Approximate values from a learned model for materials that may not exist:

ML-RPBE run on Tm2Pd3Ge5 in C2/c, (22-1) surface finished: RPBE adsorption energy of H = -0.01 eV
ML-RPBE run on monoclinic cerium dicarbide (CeC2) in Pm, #6, (100) surface finished: RPBE adsorption energy of O = -1.56 eV
ML-r²SCAN run on orthorhombic ordered GaAs0.5P0.5 in Pma2, #28, (100) surface finished: r2SCAN-calculated hydrogen adsorption energy ΔE_H = 0.42 eV
ML-r²SCAN run on Pd4CoAl2 in R-3m, (02-21) surface finished: r2SCAN Ead(OH) = -0.85 eV